ML estimates for materials that may not exist (not first-principles results)

| Formula | Symmetry | Functional | Plasmonic FOM (−Re ε/Im ε) at 633 nm |
|---|---|---|---|
| Y₂MnCo₂ | Immm | ML-r²SCAN | 0.06 |